Surrogate-model predictions

P6/mmm YCu5(10-10) on I41/a HfGeO4(001) by ML-predicted r²SCAN+rVV10 (remark: this method failed a lab check: work of separation) → interface separation energy 2.56 J m-2
film of LaRu$_{2}$ (100) on Zr$_{3}$Te (110) by ML-predicted r²SCAN+rVV10 → interface separation energy 4.11 J m-2